K$_{3}$B$_{6}$H$_{12}$S$_{4}$I [P6$_{3}$mc], T/K = 300
functional: ML-r2SCAN
isotope-pure lattice thermal conductivity (LTC): 0.69 W/(m·K)